Machine-learning estimates, not calculations

TaNi₂(110)/CaI₂(0001) interface by ML-estimated r²SCAN+rVV10 (remark: this method failed a lab check: work of separation) → work of separation 0.45 J/m²
AlB2-type YSi₂(101̄1)/SrHg(100) interface by ML-estimated r²SCAN+rVV10 → work of separation 1.53 J/m²
Pnma Sb2S3(100) on Fm-3m Mg2Ge(110) by ML-estimated r²SCAN+rVV10 → work of separation 0.79 J/m²
Na(110)/ZrRh₃(100) interface by ML-estimated r²SCAN+rVV10 → work of separation 1.49 J/m²